Surrogate-model predictions

ML-predicted r2SCAN+rVV10 predicts that the WSe₂(0001)/BAs(110) interface has a separation work of 0.33 J/m2.

ML-predicted r2SCAN+rVV10 gives a Pb(111) coating on Mo-ended Mo₂B(001) (CuAl2 type) (remark: this method has passed no lab check, and failed one on pairs that react) an ideal work of separation (W_sep) of 2.53 J/m2.

ML-predicted r2SCAN+rVV10 predicts that P3221 SiO2(10-10) on R-3m Sr3P2O8(0001) has a separation work of 1.75 J/m2.

ML-predicted r2SCAN+rVV10 predicts that a Ba(110) coating on SiO₂(101) (α-cristobalite structure) (remark: this method failed a lab check: a work of adhesion's change between two substrates) has an ideal work of separation (W_sep) of 0.35 J/m2.

ML-predicted r2SCAN+rVV10 predicts that the BiScO₃(010)/GaAs(110) interface has a separation work of 0.99 J/m2.

ML-predicted r2SCAN+rVV10 gives the CuBr(110)/tetragonal BaTiO₃(110) interface a separation work of 0.8 J/m2.

ML-predicted r2SCAN+rVV10 gives the Sn(100)/Cu₂ZnGeS₄(110) interface (remark: this method failed a lab check: work of separation) a separation work of 0.63 J/m2.

ML-predicted r2SCAN+rVV10 predicts that the BaS₃(101)/CaAgP(101̄0) interface has a separation work of 1.3 J/m2.